All results below come from a machine-learned surrogate that estimates what the named method would give; none is a calculation or measurement. Some random noise has been added.

Modelling 1L WS2 containing an added silver atom on top of the layer and a single cadmium atom replacing W as nearest neighbours with surrogate hybrid DFT (HSE06), one finds that the pair dissociation energy (energy needed to split the neutral pair into isolated neutral defects) is 2.2 eV.
The surrogate hybrid DFT (HSE06) functional places the defect-defect binding energy for the nearest-neighbour configuration of the Re_Te substitutional defect and substitutional hafnium on the Te site in 1L MoTe2 (remark: all defects neutral) at 1.4 eV.
With exchange and correlation described by surrogate hybrid DFT (HSE06), the binding energy (positive if they attract) (between neutral defects) for the complex formed by a Pt interstitial defect and Mg incorporated on the Al sublattice in corundum (alumina) is about 6.59 eV.
The surrogate hybrid DFT (HSE06) data give the binding energy (positive if they attract) (between neutral defects) for Ag on Ge's site next to Co on Si's site in zinc-blende SiGe (F-43m, an ordered alloy) as 0.2 eV.
